ML-HSE06 + SOC predicts that Zn0.4375Cd0.5625Se/InAs0.5P0.5 on GaAs0.61P0.39(001) has an estimated band gap of Zn0.4375Cd0.5625Se of 1.61 eV. ML-HSE06 + SOC predicts that In0.3125Al0.6875Sb/AlAs0.75Sb0.25 on GaSb(001) has an estimated band gap of In0.3125Al0.6875Sb of 1.21 eV.